Predictions of a model fitted to DFT for possibly hypothetical materials

Formula, Symmetry, Method, Hole effective mass [m_0]
Hf3Ba4P2N10, #62, ML-r2SCAN meta-GGA, 2.11